crystal; symmetry; theory; single-crystal elastic constant C33 [GPa]
Hf15TaPd3Rh4Au3; Pnnm; ML-DFT-r2SCAN; 233
Pb6FeCa3I2Br18; #4; ML-r2SCAN+rVV10; 30
ordered Sn0.5Ge0.5As0.5P0.5; #9; ML-DFT-r2SCAN; 76
RuCoLa2N; #123; ML-DFT-r2SCAN; 299
LaMo2Si2N; P4/mmm; ML-DFT-r2SCAN; 302
Al2Ir4Ti3; #12; ML-DFT-r2SCAN; 360
KSbS3; #62; ML-r2SCAN+rVV10; 36
In2RuSr; #43; ML-DFT-r2SCAN; 83